Within an ML model of the study of adsorption in HSE06+D4 (starting from r²SCAN's structures), a Ni2PtIn(111) slab [P4/mmm, #123] is found to have an adsorption energy of H by HSE06+D4 of -0.85 eV.

a Cr3CoB4(012) slab [Pm, #6] was studied in an ML model of the study of adsorption in HSE06 (starting from r²SCAN's structures), where its adsorption energy of NH3 by HSE06 equals -1.15 eV.

a ThGeSe4(101) slab [I4_1/a, #88] was studied in an ML model of the study of adsorption in HSE06+D4 (starting from r²SCAN's structures), where its adsorption energy of CO by HSE06+D4 equals -0.66 eV.

The (100) surface of HfReC [C2/m] was studied in ML-RPBE, where its adsorption energy of H by RPBE equals -1.00 eV.

a BaCo2GeO6(010) slab [C2/c, #15] was studied in ML-RPBE, where its adsorption energy of COOH by RPBE equals -0.32 eV.

a Nb4Co5Sb5(100) slab [I-4, #82] was studied in an ML model of the study of adsorption in HSE06 (starting from r²SCAN's structures), where its adsorption energy of CO by HSE06 equals -2.39 eV.

Within ML-DFT-r2SCAN, a Ba8Ni2Au(11-4) slab [C2/m, #12] is found to have an adsorption energy of H by r2SCAN of -0.72 eV.

Within ML-RPBE, a Ta3C2S2(0001) slab [P-3m1, #164] is found to have an adsorption energy of H by RPBE of 0.50 eV.